Output of a DFT surrogate for materials that may not exist (not first-principles results).

At the ML-DFT-r2SCAN level, cubic Tl2AgAlF6 (Fm-3m) shows a mh* of 5.5 mₑ.
According to ML-DFT-r2SCAN, the In2AsP (001)–ScCu2Ga interface has a specific interfacial energy of -0.21 J/m^2.
According to ML-DFT-r2SCAN, tetragonal HfZnGe (P4/nmm) has a bulk elastic modulus of 124 GPa.
According to ML-r2SCAN with HSE06's shift, amorphous Ta45Al44Li6P5 oxide (remark: a learned potential made the glass; this method failed a lab check) has a predicted optical band gap Eg from the Tauc plot of 4.96 eV.
At the ML-r2SCAN+rVV10 level, a-Si0.72Ca0.21Zr0.07O1.79 (remark: a learned potential made the glass) shows a formation energy of -3.10 eV/atom.
At the ML-DFT-r2SCAN level, tetragonal Ti12IrC10O5 (I4) shows an intrinsic resistivity at 300 K of 56 μΩ·cm.
According to ML-r2SCAN+U and HSE06, rhombohedral CaHf2ZrCo2F18 (R-3m) has an ε(0) of 6.39.
According to ML-r2SCAN+rVV10, rhombohedral FrLi2GdBr6 (R3) has a mh* of 3.7 mₑ.
According to ML-RPBE, the (11-2) surface of K4Sc10TiS2O (C2/m) has a H adsorption energy (RPBE) of -0.79 eV.
At the ML-r2SCAN+rVV10 with HSE06 band edges level, TiSe2/ML BiOCl (remark: this method failed a lab check) shows an n-SBH of 0.79 eV.
At the ML model of the study of adsorption in HSE06+D4 (starting from r2SCAN's structures) level, orthorhombic YTiIn2(0 1 1) (Pbam) shows an energy of adsorption of OH from the D4-corrected HSE06 hybrid functional of -2.13 eV.
According to ML-HSE06+D3, CsBrN2 (P63/mmc) has a predicted band gap of 5.24 eV.